Estimated by a model fitted to DFT

surrogate HSE06 gives As diffusing interstitially in IGZO (InGaZnO₄) in P2/m, monoclinic (ordered crystalline, q=+5) a migration barrier of 2.09 eV.

ML-estimated HSE06 gives a defect pair of Li substituting for Ga and La substituting for Ga (Li(Ga)–La(Ga)) in gallium nitride (GaN) an E_b (positive = bound) for (La(Ga)-Li(Ga))⁻¹ formed from La(Ga)⁰ + Li(Ga)⁻¹ of 0.63 eV.

ML-estimated HSE06 gives diffusion of the Sc(Zn)-Va(Zn) complex in zinc telluride (ZnTe) (q=-1) a migration barrier of 1.39 eV.

ML-HSE06 gives a defect pair of the Mn interstitial and O substituting for C (Mnᵢ–O(C)) in 4H-silicon carbide (remark: shallow levels aren't counted) a transition level ε(+2/+1) measured from the VBM of 1.11 eV.

ML-predicted r²SCAN predicts that Pt migration by the interstitial mechanism in ZnSe in F-43m (zinc-blende, charge +1) has a migration barrier of 0.31 eV.

ML-predicted HSE06 predicts that Mo diffusing interstitially in beryllium oxide (BeO) in P6₃mc, hexagonal (wurtzite, q=+4) has a migration barrier of 2.8 eV.

ML-HSE06 gives a defect pair of Mg substituting for Zr and In substituting for Zr (Mg(Zr)–In(Zr)) in baddeleyite (zirconia) an E_b (positive = bound) for E_F = E_v + E_g/2 of -0.26 eV.

surrogate HSE06 predicts that Ga on N's site next to interstitial vanadium (V, which isn't a vacancy) in beta-Si3N4 in P63/m (remark: shallow levels aren't counted) has a transition level ε(+4/+3) measured from the VBM of 0.05 eV.